These calculated values have been blurred a little, so none is exact.

Result for tungsten in rhodium at 600 K, approximate DFT (r2SCAN) level, free energy of segregation to grain boundaries: -0.09 eV.
Approximate DFT (r2SCAN) partition energy (inside Si0.5Ge0.5 less inside Si) for Tl in place of Ge or Si at the interface of Si0.5Ge0.5 on Si(111) (1.95×10¹⁴ per cm²) (remark: the alloy is an ordered stand-in): -0.39 eV.
With exchange and correlation described by approximate DFT (r2SCAN), the segregation energy (from the interior of Si) for Se in place of Ge or Si at the interface of Si0.5Ge0.5 on Si(110) (0.6×10¹⁴ per cm²) (remark: the alloy is an ordered stand-in) is 0.0 eV.
Our approximate r2SCAN+rVV10 estimate of the unrelaxed work of separation for the Rh(111)/ML MoSSe (Se side down) contact is about 1.25 J/m².
The value we adopt for the approximate hybrid DFT (HSE06) binding energy (positive if they attract) (between neutral defects) of the Mg-F pair (Mg_{Si}–F_{i}) in 4H-SiC is about 3.11 eV.
For the metastable transition level above valence band (-3/-4) for a vacancy on the Zr sublattice (V_{Zr}) in HfZrO4 (Pc, no. 7, ordered arrangement of the alloy atoms) (remark: v_Zr can rearrange into a lower defect), the approximate hybrid DFT (HSE06) value is 2.05 eV.
The approximate DFT (r2SCAN) result for the vacancy formation energy of diffusion of Ag-site Nb via Ag vacancies in Ag (Fm-3m, no. 225, fcc) is about 0.84 eV.
With exchange and correlation described by approximate DFT (r2SCAN), the transition level above valence band (+2/0) for La on Hf's site next to N on O's site in HfZrO4 (Pc, an ordered alloy) is about 0.9 eV.
As for the Y3Ge5/InGaP2(110) interface (remark: this method failed a lab check: a barrier's change between two contacts on one III–V crystal; this method failed a lab check: a barrier's change between two nitrides or other such compounds on Si or Ge), the hole barrier with approximate r2SCAN with HSE06 band edges comes out at about 1.12 eV.
